Approximate values from a learned model for possibly hypothetical materials:

When Zn3Fe2SiS8 (P2_1) is calculated with ML-r2SCAN, the vibrational free energy (50 K) is 43.4 meV/atom.

When NbPO5 (C2/c) is calculated with ML-r2SCAN, the vibrational free energy (50 K) is 90.3 meV/atom.

When La3P2S (Immm) is calculated with ML-r2SCAN, the vibrational free energy (50 K) is 30.1 meV/atom.

We ran ML-r2SCAN on Hf7CN8 (Fm-3m) and found that its vibrational free energy (50 K) is 66.1 meV/atom.

When Ga2Ni2Sn5Pd3Pt3 (Cm) is calculated with ML-r2SCAN, the vibrational free energy (50 K) is 23.5 meV/atom.

When SrZn3Se4 (P-43m) is calculated with ML-r2SCAN, the vibrational free energy (50 K) is 24.2 meV/atom.

We ran ML-r2SCAN on CuCdO2 (P-3) and found that its vibrational free energy (50 K) is 52.3 meV/atom.

When Li2Cu2TiS4 (I-42m) is calculated with ML-r2SCAN, the vibrational free energy (50 K) is 44.8 meV/atom.

When Ag2NiGeSe4 (I-4) is calculated with ML-r2SCAN+rVV10, the vibrational free energy (50 K) is 23.7 meV/atom.

When CuAlMo4N8 (F-43m) is calculated with ML-r2SCAN+rVV10, the vibrational free energy (50 K) is 79.2 meV/atom.

We ran ML-r2SCAN on Cs2SnSb2O6 (P-3m1) and found that its vibrational free energy (50 K) is 51.6 meV/atom.

When NaBa3NpO6 (R-3c) is calculated with ML-r2SCAN, the vibrational free energy (50 K) is 43.5 meV/atom.